Values estimated by a neural network for materials that may not exist (not calculations)

When a Se vacancy in TlIn<sub>3</sub>Cu<sub>5</sub>BSe<sub>4</sub>S<sub>6</sub> [C2/c] is calculated with ML-hybrid DFT (HSE06) (remark: further charges may be stable), the transition level above valence band (0/-1) is 1.1 eV.
When BiZnReO<sub>6</sub> [P2<sub>1</sub>2<sub>1</sub>2] is calculated with ML-DFT (r2SCAN), the mean electron mass is 2.1 m_e.
We ran ML-r²SCAN+rVV10 with HSE06 band edges on InGaP<sub>2</sub>(100) [P-4m2] [zincblende (110)] grown on palladium diselenide (001) [Pbca] and found that its valence offset (film less substrate) is -0.3 eV.
When Ni<sub>6</sub>InTe<sub>2</sub> [I4mm] is calculated with ML-r²SCAN+rVV10, the shear modulus is 54 GPa.